Estimates, from a fitted model

# ML-estimated elastic modulus [gigapascals]; ML-estimated thermal conductivity κ [W/(m K)]; ML-estimated Debye temperature [K]; ML-estimated volume per atom [Å³ per atom]
Ga₂La₂N₆W: 192, 3.84, 399, 13.76
C₃HfMoZr: 430, 15.1, 616, 11.83
GeMn₃O₇: 176, 4.63, 540, 10.51
Si0.96Ge0.04C1.017B0.015 (P63mc): 408, 115, 1049, 10.50
Ga₂.₀₄₉₉Al₀.₈₇₈₆Ni₂.₀₄₉₅Fe₀.₀₂₂: 195, 64, 426, 13.56
Ta₀.₂₁V₀.₇₉C: 472, 27.5, 806, 9.67
RuSTi₂ (P6₃/mmc): 206, 16.5, 413, 14.79
RhSTi₂: 185, 8.7, 362, 15.00
CuGeSe₂: 62, 3.12, 240, 22.3
Ti4.944Si1.6416Ru1.0944Al0.32 (P63/mcm): 213, 6.0, 453, 15.58
AsCoNb: 240, 6.6, 390, 13.89
SiC0.9661N0.0508B0.015: 391, 86, 1037, 10.54
Ce₄Co₂In₀.₉₈₆Ge₂.₈Ag₁.₂: 93, 1.19, 235, 22.0
H₂N₃Nb₃Sc₂: 301, 28.3, 568, 10.79
Ba0.92Ni4Sb7.6Sn4.4: 110, 14.5, 264, 23.5
Fe₀.₉₉Ni₀.₀₁: 203, 79, 463, 11.79
O₄PbZn₂: 123, 4.27, 340, 12.26
Ag₂Se₀.₉₆S₀.₀₄: 34.2, 0.291, 152, 20.2
Ba₃C₃IrO₃ (P6₃/m): 58, 1.90, 224, 19.62
Fe₄Hf₃V₂: 186, 12.9, 321, 14.92
Ta₄N₀.₁₅C₂.₅₃: 408, 28.2, 455, 12.46
Pd₄Sb₁₀Sn₂: 85, 11.2, 203, 24.4
C₅HfNbScTaTi (Fm3̄m): 442, 20.9, 616, 11.63
Ti₄ZrC₄P₀.₀₅N₀.₉₅ (Fm3̄m): 451, 28.2, 832, 10.86
Ga₄S₃: 71, 1.97, 308, 20.9
Ag₂Te₀.₉Se₀.₁: 35.5, 0.250, 147, 22.9
As₃O₂Ti₂Zr₃: 184, 3.04, 379, 15.88
Cu₃MgO₁₂Ti₄ (Im3̄): 256, 3.35, 620, 9.82
InLaSe₃: 64, 0.81, 221, 26.3
Ru₀.₉Co₀.₁O₂: 248, 14.6, 545, 10.34
RhSiTm: 178, 13.9, 335, 17.30
Ti₀.₅₄Ta₀.₃₈Mn₀.₀₆₄V₀.₀₁₆C: 477, 19.4, 686, 10.61